Compound & Space group & Functional & Remark & Result \\
\hline
Cd2SnPF3 & R-3m & ML-DFT-r2SCAN & - & formation energy per atom -1.61 eV per atom \\
Mg$_{2}$Al$_{3}$InGa$_{7}$Pt$_{3}$(110) & Cmmm & ML-DFT-r2SCAN & - & workfunction 4.11 eV \\
melt-quenched amorphous (La$_{2}$O$_{3}$)$_{0.653}$(SiO$_{2}$)$_{0.347}$ & - & ML-DFT-HSE06 & a learned potential made the glass & predicted E$_{gap}$ (incl. tail states) 5.12 eV \\
AgMg(110) on ReB2(11−20) (rhenium diboride structure) & - & ML-r2SCAN+rVV10 & this method failed a lab check & work of interfacial separation per unit area 3.07 J m⁻² \\
amorphous Al30Si26Ta25La19 oxide & - & ML-DFT-HSE06 & a learned potential made the glass & predicted E$_{gap}$ (incl. tail states) 5.27 eV \\
1L platinum diselenide on a palladium(110) electrode & - & ML-r2SCAN+rVV10 with HSE06 band edges & this method failed a lab check & n-type barrier height 1.10 eV \\
TiSi$_{2}$N$_{4}$ & Fd-3m & ML-DFT-r2SCAN & - & shear modulus G 154 GPa \\
IrSn$_{2}$/β-Ga$_{2}$O$_{3}$(100) & - & ML-DFT-r2SCAN & - & interfacial energy 1.31 J m⁻² \\
lanthanum(001) bonded to lithium tantalate (10−10) (lithium niobate type) & - & ML-r2SCAN+rVV10 & this method failed a lab check & work of interfacial separation per unit area 1.77 J m⁻² \\
melt-quenched amorphous Si$_{0.97}$Sc$_{0.03}$O$_{1.077}$N$_{0.606}$ & - & ML-DFT-r2SCAN & a learned potential made the glass & predicted E$_{gap}$ (incl. tail states) 3.31 eV \\
melt-quenched amorphous (La$_{2}$O$_{3}$)$_{0.464}$(Ta$_{2}$O$_{5}$)$_{0.355}$(GeO$_{2}$)$_{0.182}$ & - & ML-DFT-r2SCAN & a learned potential made the glass & static relative permittivity ε$_{r}$ 20.2 \\
CdInScSe$_{3}$S & P1 & ML-r2SCAN+rVV10 & - & effective mass of a hole (m*$_{h}$) 0.89 m0 \\